Predictions of a model fitted to DFT:

Crystal; Space group; Case; Functional; Remark; Result
Ra2TbReO6; Fm-3m; -; ML-DFT-r2SCAN; -; root-mean-square Fermi velocity 2.15 ×10⁵ m/s
orthorhombic In4Ga4AsP7; Ima2; V_P center, in the growth that favours it most; ML-r2SCAN+rVV10 with HSE06 band edges; further charges may be stable; defect formation energy at the valence band maximum (q = +1) 1.21 eV